Approximate values from a learned model for materials that may not exist.

ScCuZn3 (Pm-3m) | ML-r2SCAN | K0 100 GPa